Learned estimates of DFT results

The (11-20) surface of Cs6CoSe4 in P63mc (from the bulk band edges) was studied in ML-HSE, where its ionization energy equals 2.80 eV.
Aluminum in an interstitial position (Al_i) in Ta2Sn2ZrGaLiO13 in #4 was studied in an ML model of the study of a defect (r2SCAN, against HSE06's band edges) (remark: further charges may be stable), where its E_f(defect) at EF = (EV + EC)/2 for the most favorable chemical potentials equals -0.84 eV.
an YNdB2N4(42-3) slab in #5 was studied in ML-r²SCAN, where its surface energy equals 1.51 J m-2.
Within ML-r2SCAN+rVV10, La8Re3Os9O38 in C2/c is found to have an enthalpy of formation of -2.23 eV atom⁻¹.
Within ML-r2SCAN+rVV10, LaBiSe3 in P212121 (temperature: 300) is found to have a direction-averaged phonon thermal conductivity of the isotopically pure crystal at 300 K from the Boltzmann transport equation with r2SCAN of 0.86 W/(m·K).
PrHfBe13GeW in Pmma was studied in ML-r²SCAN, where its plasma energy ħω_p equals 3.07 eV.
Within ML-r2SCAN+rVV10, WSr6O6F6 in #62 is found to have a compression modulus of 85 GPa.
Within ML-r2SCAN+rVV10, a Ga2EuTe4(010) slab in #66 is found to have a surface energy of 0.40 J m-2.
ScKP2O7 in #14 was studied in ML-HSE, where its predicted band gap Eg equals 7.04 eV.
Within ML-r2SCAN+rVV10 with HSE06 band edges, the olivine-structured beryllium aluminate (100)/strontium (111) interface is found to have an n-type barrier height of 3.60 eV.
Within ML-r2SCANh, GaPb16Ni7O32 in #215 is found to have an enthalpy of formation of -1.13 eV atom⁻¹.
Within ML-HSE06 on a learned potential's paths, O migration by the vacancy mechanism in LuScO3 in R3c (charge: -2, path: the easiest) is found to have a migration barrier of 0.82 eV.